Machine-learning estimates, not calculations

ML-predicted HSE06 predicts that an O_i interstitial beside molybdenum at a hafnium site in polar orthorhombic HfO2 has a pair binding energy for a Fermi level at the host's own trapped hole's level of -1.27 eV. ML-estimated HSE06 predicts that the 1NN complex of the Cl_i defect with the F_i defect in 4H-SiC (remark: shallow levels aren't counted) has a transition level above valence band (+2/0) of 0.63 eV. ML-HSE06 predicts that the B_Al-Ga_Al pair in θ-Al2O3 (remark: shallow levels aren't counted) has a ε(+1/0) − E_V of 0.59 eV. ML-HSE06 predicts that the Zr monovacancy as a nearest neighbour of the Sr-on-Zr substitution in monoclinic ZrO2 (space group P21/c) (remark: shallow levels aren't counted) has a ε(0/-2) − E_V of 1.56 eV.